Surrogate-model predictions

Co₂Si (001) deposited on V (111); ML-predicted r2SCAN+rVV10; work of interfacial separation: 5.63 J m⁻²
P4/mmm Sr2Nb5O9(001) on Fdd2 Y3Ge5(001); ML-predicted r2SCAN+rVV10; work of interfacial separation: 1.25 J m⁻²
FeAl₃Si₂ (100) deposited on TiC (100); ML-predicted r2SCAN+rVV10; work of interfacial separation: 2.18 J m⁻²
Tm (10-11) deposited on Ni₃B (010); ML-predicted r2SCAN+rVV10; work of interfacial separation: 4.44 J m⁻²
I4/m Ti5Te4(110) on R-3m LiPb(01-12); ML-predicted r2SCAN+rVV10; work of interfacial separation: 0.58 J m⁻²
Ge₂ON₂ (110) deposited on CdCN₂ (01-12); ML-predicted r2SCAN+rVV10; work of interfacial separation: 1.25 J m⁻²
NbSi₂ (10-10) deposited on NbGe₂ (10-10); ML-predicted r2SCAN+rVV10; work of interfacial separation: 4.42 J m⁻²
Pt₂B (0001) deposited on cubic CdSe (110); ML-predicted r2SCAN+rVV10 (remark: this method failed a lab check: work of separation); work of interfacial separation: 1.44 J m⁻²
Rh (001)/MgCO₃ (10−14); ML-predicted r2SCAN+rVV10 (remark: this method failed a lab check: a work of adhesion's change between two substrates); work of separation (WoS): 0.71 J m⁻²
ThGe (100) deposited on AgLaOS (102); ML-predicted r2SCAN+rVV10 (remark: this method failed a lab check: work of separation); work of interfacial separation: 1.23 J m⁻²
bcc W (110) deposited on NbSe₃ (001); ML-predicted r2SCAN+rVV10; work of interfacial separation: 2.61 J m⁻²
Pm-3m Ni3Ge(100) on I41/a CaWO4(001); ML-predicted r2SCAN+rVV10 (remark: this method failed a lab check: work of separation); work of interfacial separation: 1.41 J m⁻²